Output of a DFT surrogate (not first-principles results):

Within ML-r2SCAN+D3, a-Ge19Si11Sb16S54 (remark: a learned potential made the glass) is found to have a formation energy per atom of -0.32 eV per atom.

Within ML-DFT (r2SCAN), hexagonal GaO3Sc (P63/mmc, hexagonal) is found to have an isotopically pure average lattice thermal conductivity at 300 K (r2SCAN, BTE) of 16.8 W/(m K).

Within ML-DFT (PBEsol), hexagonal chromium nitride(11-20) surface (P-6m2, hexagonal) is found to have a work function φ of 4.44 eV.

A Nb-on-Hf substitution in tetragonal BaHfN2 (P4/nmm, tetragonal) was studied in ML-hybrid DFT (HSE06) (remark: further charges may be stable), where its ε(0/+1) − E_v equals 2.15 eV.

Within ML-DFT (r2SCAN), amorphous SiO2/HfO2 with an oxide layer of 75% Bi and 25% B (remark: a learned potential made the glass; this method failed a lab check; the HfO2 is largely crystalline) is found to have a threshold voltage shift ΔV_th of -0.702 V.

Within ML-DFT (r2SCAN), the Au host with Sb solute at T = 900 K is found to have an intergranular segregation free energy of -0.33 eV.

monoclinic CuMg4O5 (C2/m, monoclinic) was studied in ML-r2SCAN+U+rVV10, where its bulk modulus B equals 168 GPa.

Fd-3m C(100) on Pmc21 ScAlN2(100) [wurtzite (11-20)] was studied in ML-r2SCAN+rVV10 with HSE06 band edges, where its valence-band offset (C minus ScAlN2) equals 1.48 eV.

Within ML-DFT (r2SCAN), Co2Sb (Fm-3m) is found to have a predicted E_gap of 0.00 eV.

Within ML-r2SCAN+rVV10 with HSE06 band edges, Pa-3 PtP2(100) on P3121 BaZnO2(01-12) is found to have a valence-band offset (PtP2 minus BaZnO2) of 1.95 eV.

the a-HfO2–Be3Pt interface was studied in ML-DFT (r2SCAN) (remark: a learned potential made the glass), where its unrelaxed work of separation equals 3.46 J/m².

Within ML-r2SCAN and r2SCAN+rVV10, tetragonal AgCsGa10Se16 (P-42m, tetragonal) is found to have an electronic part of the relative permittivity (ε_el) of 6.53.